Surrogate-model predictions

| Formula | Theory | Remark | Result |
|---|---|---|---|
| Pnma NiGe(101) on a Pm-3m NbO(100) substrate | ML-estimated r²SCAN+rVV10 | - | work per unit area to separate the interface into two free surfaces 3.33 J/m² |
| Pnma ZrGe(010) on a P-3m1 Tm2O2S(01-11) substrate | ML-estimated r²SCAN+rVV10 | this method failed a lab check: work of separation | work per unit area to separate the interface into two free surfaces 1.54 J/m² |
| Pm-3m YB6(111) on a P6_3/mmc Hf(0001) substrate | ML-estimated r²SCAN+rVV10 | - | work per unit area to separate the interface into two free surfaces 3.8 J/m² |
| Pm-3m MgAg(100) on a Pnma IrGe(011) substrate | ML-estimated r²SCAN+rVV10 | - | work per unit area to separate the interface into two free surfaces 2.44 J/m² |
| Pm-3m SrTl(110) on an I4/mmm NbPd3(112) substrate | ML-estimated r²SCAN+rVV10 | - | work per unit area to separate the interface into two free surfaces 2.46 J/m² |
| P6_3/mmc Tm(0001) on a Cmcm CaTi2O4(010) substrate | ML-estimated r²SCAN+rVV10 | - | work per unit area to separate the interface into two free surfaces 3.17 J/m² |
| R-3m Ti5Al2C3(0001) on R-3m Ge4As2Te7(0001) | ML-estimated r²SCAN+rVV10 | this method failed a lab check: work of separation | work per unit area to separate the interface into two free surfaces 2.45 J/m² |
| I4/mmm Sr2ZnN2(001) on a P-4m2 AlInP2(100) [zincblende (110)] substrate | ML-estimated r²SCAN+rVV10 | - | work per unit area to separate the interface into two free surfaces 1.11 J/m² |
| Pm-3n V3Ge(111) on a P-3m1 Ba5Ta4O15(0001) substrate | ML-estimated r²SCAN+rVV10 | this method failed a lab check: work of separation | work per unit area to separate the interface into two free surfaces 1.42 J/m² |
| Fm-3m ScS(100) on an I4/mcm Nb5Ge3(211) substrate | ML-estimated r²SCAN+rVV10 | - | work per unit area to separate the interface into two free surfaces 1.55 J/m² |
| Si-terminated W5Si3(110)–La(001) interface | ML-estimated r²SCAN+rVV10 | this method has passed no lab check, and failed one on pairs that react | reversible work per unit area to separate the interface into two free surfaces 2.71 J/m² |
| ZnGa2O4(001)–Cr(110) interface | ML-estimated r²SCAN+rVV10 | this method failed a lab check: a work of adhesion's change between two substrates | reversible work per unit area to separate the interface into two free surfaces 1.9 J/m² |
| P-6m2 NbN(10-10) on a R-3 BaSnF6(01-12) substrate | ML-estimated r²SCAN+rVV10 | this method failed a lab check: work of separation | work per unit area to separate the interface into two free surfaces 0.59 J/m² |
| P63/mmc Re(0001) on P63/mcm Y5Si3(0001) | ML-estimated r²SCAN+rVV10 | - | work per unit area to separate the interface into two free surfaces 3.56 J/m² |
| Pm-3m TiTc(100) on Fm-3m Pt(111) | ML-estimated r²SCAN+rVV10 | - | work per unit area to separate the interface into two free surfaces 5.3 J/m² |
| I4/mmm In(110) on Pnma SrCaSn(100) | ML-estimated r²SCAN+rVV10 | this method failed a lab check: work of separation | work per unit area to separate the interface into two free surfaces 1.34 J/m² |